crystal; symmetry; case; functional; ΔEf [eV]
ZnAlSbS; R3m, #160; point defect V_S^{0}, S-rich regime; ML-HSE06 hybrid DFT; 3.76
Ca2AcNbO6; Pc, #7; point defect V_O^{0}, O-rich regime; ML-HSE06 hybrid DFT; 6.54
Ge2Al3; Fdd2, #43; point defect V_Ge^{0}, Ge-rich regime; ML-r2SCAN meta-GGA; 1.24
SrMo2TeO9; P21, #4; point defect V_O^{0}, O-rich regime; ML-r²SCAN+rVV10; 3.34
Sc2Mo2C3; C2/m; neutral C vacancy, C-rich; ML-r2SCAN meta-GGA; 1.47
Sr6Zr7Pt3O24; Cm, #8; point defect V_Zr^{0}, Zr-rich regime; ML-r2SCAN meta-GGA; 9.69
Na2Mg5(PO4)4; P-1, #2; point defect V_O^{0}, O-rich regime; ML-r2SCAN meta-GGA; 4.96
AuSr2Ga2Sb2PTe2; I-4m2, #119; point defect V_Au^{0}, Au-rich regime; ML-r²SCAN+rVV10; 0.37
Y3Hf5N8; R-3m; neutral N vacancy, N-rich; ML-r2SCAN meta-GGA; 4.01
ScSbS3; R3m, #160; point defect V_Sc^{0}, Sc-rich regime; ML-r²SCAN+rVV10; 7.63
HfV4O6; P-31m, #162; point defect v_O^{0}, O-rich regime; ML-r²SCANh; 6.01
Ti4V2H5; C2/m; neutral V vacancy, V-rich; ML-r2SCAN meta-GGA; 1.95
CdZn2S3; Fdd2, #43; point defect V_S^{0}, S-rich regime; ML-r2SCAN meta-GGA; 3.23
CdZn3Be4Se8; P-42m; neutral Cd vacancy, Cd-rich; ML-r2SCAN meta-GGA; 2.87
Mg7CaTi8O24; I4mm, #107; point defect V_Ti^{0}, Ti-rich regime; ML-r2SCAN meta-GGA; 14.15
Na2N; P-31m; neutral N vacancy, N-rich; ML-r2SCAN meta-GGA; 1.29
Y3ZrN4; Pmmm; neutral N vacancy, N-rich; ML-r2SCAN meta-GGA; 4.18
NbSn2; Pnma, #62; point defect V_Nb^{0}, Nb-rich regime; ML-r2SCAN meta-GGA; 1.56
Cu21W11Se4Bi40; P1, #1; point defect V_Cu^{0}, Cu-rich regime; ML-r2SCAN meta-GGA; 0.10
CaTe; Fm-3m, #225; point defect V_Te^{0}, Te-rich regime; ML-HSE06 hybrid DFT; 4.53
Li2CaIn; F-43m; neutral Ca vacancy, Ca-rich; ML-r2SCAN meta-GGA; 1.39
Sr8ZrTi7O24; I4mm, #107; point defect V_Ti^{0}, Ti-rich regime; ML-r2SCAN meta-GGA; 14.17
CuSeO3; Pnma, #62; point defect V_Cu^{0}, Cu-rich regime; ML-r2SCAN meta-GGA; 3.04
KNaTl2Te4; P4/mcc, #124; point defect V_K^{0}, K-rich regime; ML-r²SCAN+rVV10; 3.17